Machine-learning estimates for possibly hypothetical materials (not calculations):

Calculations on Ba5Ti2Fe2NiSb5 (space group R3m) with ML-r2SCAN+rVV10 yield a rigidity modulus of 22.6 GPa.
With ML-r2SCAN with HSE06's shift, we obtain for amorphous Si89Pb11 oxide (remark: a learned potential made the glass; this method failed a lab check) a predicted optical band gap (Tauc) of 5.45 eV.